Properties predicted by machine learning for materials that may not exist (not first-principles results):

| formula | symmetry | method | theoretical density [g cm⁻³] |
|---|---|---|---|
| orthorhombic GdCdO2At | Pnma, No. 62 | ML-HSE06+D3 | 8.37 |